Estimates for ideal, clean interfaces

Cmcm YSi(010) on P-3m1 ZrTe2(0001) by estimated r2SCAN+rVV10 => ideal work of separation 1.31 J/m^2
Pnma ZrGe(001) on C2/c NdNbO4(22-1) by estimated r2SCAN+rVV10 (remark: this method failed a lab check: work of separation) => ideal work of separation 1.49 J/m^2
HfRu(110) (Pm-3m) with a Hf<sub>2</sub>Si(211) (I4/mcm) overlayer by estimated r2SCAN+rVV10 => ideal work of separation 4.18 J/m^2
PbI<sub>2</sub>(0001) (P6<sub>3</sub>mc) with a HfTe<sub>5</sub>(010) (Cmcm) overlayer by estimated r2SCAN+rVV10 (remark: this method failed a lab check: work of separation) => ideal work of separation 0.18 J/m^2
P63/mmc Tl(0001) on Pnma SnSe(100) by estimated r2SCAN+rVV10 (remark: this method failed a lab check: work of separation) => ideal work of separation 0.57 J/m^2
Rh(100) (Fm-3m) with a ZrMo<sub>2</sub>(111) (Fd-3m) overlayer by estimated r2SCAN+rVV10 => ideal work of separation 5.99 J/m^2
HgF<sub>2</sub>(111) (Fm-3m) with a Mg<sub>2</sub>Si(111) (Fm-3m) overlayer by estimated r2SCAN+rVV10 => ideal work of separation 2.18 J/m^2
TmAu(110) (Pm-3m) with a Th(100) (Fm-3m) overlayer by estimated r2SCAN+rVV10 => ideal work of separation 2.19 J/m^2
Pnma NiSi(001) on Fd-3m MgCu2(100) by estimated r2SCAN+rVV10 => ideal work of separation 3.37 J/m^2
Ir(111) (Fm-3m) with a TaRu(101) (P4/mmm) overlayer by estimated r2SCAN+rVV10 => ideal work of separation 6.2 J/m^2
CuGaTe<sub>2</sub>(110) (I-42d) with a V<sub>8</sub>N(100) (P4<sub>2</sub>/mnm) overlayer by estimated r2SCAN+rVV10 (remark: this method failed a lab check: work of separation) => ideal work of separation 2.71 J/m^2
IrSi(011) (Pnma) with a NbAs(001) (I4<sub>1</sub>md) overlayer by estimated r2SCAN+rVV10 => ideal work of separation 4.47 J/m^2
Sn(110) (I4<sub>1</sub>/amd) with a Sr<sub>2</sub>Ru<sub>3</sub>O<sub>10</sub>(100) (C2/m) overlayer by estimated r2SCAN+rVV10 => ideal work of separation 1.48 J/m^2
NaErS<sub>2</sub>(10-14) (R-3m) with a Si(100) (Fd-3m) overlayer by estimated r2SCAN+rVV10 => ideal work of separation 1.17 J/m^2
Sr<sub>3</sub>SiO(100) (Pnma) with a Pd<sub>3</sub>Sn(110) (Pm-3m) overlayer by estimated r2SCAN+rVV10 (remark: this method failed a lab check: work of separation) => ideal work of separation 2.28 J/m^2
C2/m Pt3Si(10-1) on Im-3m W(100) by estimated r2SCAN+rVV10 => ideal work of separation 5.18 J/m^2